Machine-learning estimates, not calculations

c-silicon, N substitutional complexed with a vanadium interstitial defect by ML-HSE06 → binding energy (positive if bound) for N_Si^{×} + vanadium_i^{•} ⇌ (N_Si–vanadium_i)^{•} 1.89 eV
tetragonal strontium titanate, B_Ti-Si_Sr complex by ML-predicted HSE06 → binding energy (positive if bound) for B_Ti′ + Si_Sr^{••} ⇌ (B_Ti–Si_Sr)^{•} 0.4 eV
quartz (silica) (P3221, No. 154), Na_Si-Zr_Si complex by surrogate HSE06 → binding energy (positive if bound) for Fermi energy at the conduction band edge -0.03 eV
beta-Si3N4 (P63/m), Ga on Si's site next to interstitial K by ML-HSE06 → binding energy (positive if bound) for Ga_Si^{×} + K_i^{•} ⇌ (Ga_Si–K_i)^{•} 0.31 eV